Machine-learning estimates for known or invented materials (not simulated directly)

Q: What does ML-r2SCAN with HSE06 band edges give for N substituting for O in Ba2Ta2O7 (C2/m, no. 12) (remark: further charges may be stable)?
A: The transition level above valence band (0/-1) is 2.34 eV.

Task: estimate the ML-r2SCAN+rVV10 with HSE06 band edges result for N substituting for Se in Sn2PtSe4S2 (P-3, no. 147) (remark: further charges may be stable).
Answer: transition level above valence band (0/-1) 0.66 eV

Task: estimate the ML-HSE06 result for the F self-interstitial in CsU2O4F5 (P-1, no. 2) (remark: further charges may be stable).
Answer: transition level above valence band (0/-1) 1.69 eV

Q: What does ML-DD-RSH-CAM give for K substituting for Ba in BaGeSi3O9 (P-6c2, no. 188) (remark: further charges may be stable)?
A: The transition level above valence band (0/-1) is 2.19 eV.

Q: What does ML-r2SCAN with HSE06 band edges give for Lu vacancy in Lu2TiO5 (Pnma) (remark: further charges may be stable)?
A: The transition level above valence band (0/-1) is 1.34 eV.

Q: What does ML-r2SCAN with HSE06 band edges give for C substituting for O in Ga(IO3)3 (P6_3, no. 173) (remark: further charges may be stable)?
A: The transition level above valence band (0/-1) is 3.39 eV.

Task: estimate the ML-DD-RSH-CAM result for Li substituting for Ca in CaSn(BO3)2 (R-3, no. 148) (remark: further charges may be stable).
Answer: transition level above valence band (0/-1) 2.45 eV

Task: estimate the ML-HSE06 result for a missing P atom in Na3Cu3P2 (R-3m, no. 166) (remark: further charges may be stable).
Answer: transition level above valence band (0/-1) 1.33 eV